ML estimates for possibly hypothetical materials:

ML-r2SCAN+rVV10 with HSE06 band edges predicts that a Fm-3m MgSe(100)/P63/mmc MoSe2(0001) stack has a valence band offset (MgSe relative to MoSe2) of -0.2 eV. ML-r2SCAN+rVV10 with HSE06 band edges predicts that I41/amd SrCu2O2(101) on P-43n Ag3PO4(110) has a valence band offset (SrCu2O2 relative to Ag3PO4) of 0.5 eV. ML-r2SCAN+rVV10 with HSE06 band edges gives an Ia-3 In2O3(100)/Pmc21 InGaN2(010) [wurtzite (10-10)] stack a valence band offset (In2O3 relative to InGaN2) of -1.5 eV. ML-r2SCAN+rVV10 with HSE06 band edges gives a Fd-3m Co3O4(100)/R-3m NaLuS2(10-14) stack a valence band offset (Co3O4 relative to NaLuS2) of -0.7 eV. ML-r2SCAN+rVV10 with HSE06 band edges gives P41212 TeO2(101) on I222 Ag2BaSnS4(010) a valence band offset (TeO2 relative to Ag2BaSnS4) of -2.3 eV. ML-r2SCAN+rVV10 with HSE06 band edges predicts that a P-3m1 Hf2N2S(01-11)/Pnma Ca2Ge(001) stack has a valence band offset (Hf2N2S relative to Ca2Ge) of -1.7 eV. ML-r2SCAN+rVV10 with HSE06 band edges gives Pnnm PtO2(100) on R-3m KHoS2(10-14) (remark: 4f levels left out) a valence band offset (PtO2 relative to KHoS2) of -0.2 eV. ML-r2SCAN+rVV10 with HSE06 band edges predicts that a Fm-3m Li2O(111)/R-3m TlSbTe2(0001) stack has a valence band offset (Li2O relative to TlSbTe2) of -1.8 eV. ML-r2SCAN+rVV10 with HSE06 band edges gives Fm-3m CaF2(110) on Pnma LaBO3(101) a valence band offset (CaF2 relative to LaBO3) of -2.3 eV. ML-r2SCAN+rVV10 with HSE06 band edges gives a C2/m As2Te3(100)/R3m Sb2TeSe2(0001) stack a valence band offset (As2Te3 relative to Sb2TeSe2) of 0.1 eV. ML-r2SCAN+rVV10 with HSE06 band edges predicts that a Fm-3m SrF2(110)/F-43m GaN(110) stack has a valence band offset (SrF2 relative to GaN) of -4.0 eV. ML-r2SCAN+rVV10 with HSE06 band edges predicts that a Pnma CaH2(100)/Fm-3m Na2Te(110) stack, lattice match 3 has a valence band offset (CaH2 relative to Na2Te) of -0.5 eV. ML-r2SCAN+rVV10 with HSE06 band edges gives a P63/mmc MoSe2(0001)/R3m InGaZnO4(11-20) stack a valence band offset (MoSe2 relative to InGaZnO4) of 1.3 eV. ML-r2SCAN+rVV10 with HSE06 band edges predicts that a Pmc21 AlInN2(010) [wurtzite (10-10)]/I41/a BaAu2O4(112) stack has a valence band offset (AlInN2 relative to BaAu2O4) of 0.4 eV. ML-r2SCAN+rVV10 with HSE06 band edges predicts that a Fm-3m MgSe(100)/I-42d CuGaS2(101) stack has a valence band offset (MgSe relative to CuGaS2) of -0.5 eV. ML-r2SCAN+rVV10 with HSE06 band edges predicts that a Fm-3m BaTe(100)/P21/c Mg3P2O8(011) stack has a valence band offset (BaTe relative to Mg3P2O8) of 4.0 eV. ML-r2SCAN+rVV10 with HSE06 band edges predicts that a F-43m GaSb(100)/I-42d ZnSnSb2(100) stack, lattice match 3 has a valence band offset (GaSb relative to ZnSnSb2) of -0.1 eV. ML-r2SCAN+rVV10 with HSE06 band edges gives an I4/mmm Bi2O2Se(101)/F-43m BeTe(110) stack a valence band offset (Bi2O2Se relative to BeTe) of -0.5 eV. ML-r2SCAN+rVV10 with HSE06 band edges gives a Pm-3m SrZrO3(110)/Fm-3m BaS(100) stack a valence band offset (SrZrO3 relative to BaS) of -1.3 eV. ML-r2SCAN+rVV10 with HSE06 band edges predicts that a Cmce BaB2Se6(001)/R-3c Ga2O3(01-12) stack has a valence band offset (BaB2Se6 relative to Ga2O3) of 2.1 eV. ML-r2SCAN+rVV10 with HSE06 band edges predicts that a P-3m1 CaCd2P2(0001)/F-43m GaAs(111)B stack has a valence band offset (CaCd2P2 relative to GaAs) of -0.2 eV. ML-r2SCAN+rVV10 with HSE06 band edges gives a R-3m RbHoO2(0001)/I-42m Ag2ZnSnS4(001) stack (remark: 4f levels left out) a valence band offset (RbHoO2 relative to Ag2ZnSnS4) of 0.5 eV. ML-r2SCAN+rVV10 with HSE06 band edges predicts that Pm-3m LaAlO3(100) on P42/nmc Zn3P2(001) has a valence band offset (LaAlO3 relative to Zn3P2) of -3.6 eV. ML-r2SCAN+rVV10 with HSE06 band edges predicts that R-3m KYS2(0001) on Cmcm SrMgOS(011) has a valence band offset (KYS2 relative to SrMgOS) of 0.8 eV. ML-r2SCAN+rVV10 with HSE06 band edges gives a P63/mmc WSe2(0001)/P63/mmc MoTe2(0001) stack, lattice match 2 a valence band offset (WSe2 relative to MoTe2) of 0.0 eV. ML-r2SCAN+rVV10 with HSE06 band edges predicts that Pca21 HfO2(110) on C2/c Bi2Se3O10(11-1) has a valence band offset (HfO2 relative to Bi2Se3O10) of 0.3 eV. ML-r2SCAN+rVV10 with HSE06 band edges gives a P-3m1 BaMg2P2(0001)/Pbam Pb3O4(100) stack a valence band offset (BaMg2P2 relative to Pb3O4) of 1.0 eV. ML-r2SCAN+rVV10 with HSE06 band edges predicts that a Fm-3m RbI(110)/P42/mnm SnO2(110) stack has a valence band offset (RbI relative to SnO2) of 1.1 eV. ML-r2SCAN+rVV10 with HSE06 band edges gives an I4/mcm Ba3SiO5(112)/P-3m1 CaMg2As2(0001) stack, lattice match 2 a valence band offset (Ba3SiO5 relative to CaMg2As2) of -1.9 eV. ML-r2SCAN+rVV10 with HSE06 band edges gives I-42m Cu2ZnGeSe4(101) on Pm-3m RbCaF3(100) a valence band offset (Cu2ZnGeSe4 relative to RbCaF3) of 4.3 eV. ML-r2SCAN+rVV10 with HSE06 band edges predicts that a Fm-3m NaI(110)/P63mc CdSe(10-10) stack, lattice match 2 has a valence band offset (NaI relative to CdSe) of -0.7 eV. ML-r2SCAN+rVV10 with HSE06 band edges gives a Fm-3m BaF2(111)/F-43m GaAs(110) stack a valence band offset (BaF2 relative to GaAs) of -5.6 eV.